A fitted model's guesses for real and hypothetical materials (not simulated directly)

ZnWO4 [#82]; ML-r²SCAN; formation energy: -2.0 eV per atom
Cs2Al3Cd3Se3Br11 [#63]; ML-r2SCAN+rVV10; formation energy: -1.3 eV per atom
HgAlSBr [P3m1]; ML-r2SCAN+rVV10; formation energy: -0.9 eV per atom
Ba4AsSe2Cl [#139]; ML-r2SCAN+rVV10; formation energy: -2.2 eV per atom
GaPd2I2 [I4/mmm]; ML-r2SCAN+rVV10; formation energy: -0.3 eV per atom
AuSbS2 [P-1]; ML-r2SCAN+rVV10; formation energy: -0.2 eV per atom
GdLuO3 [#148]; ML-r²SCAN; formation energy: -3.7 eV per atom
Mg6TiZn4CuIr [#119]; ML-r²SCAN; formation energy: -0.2 eV per atom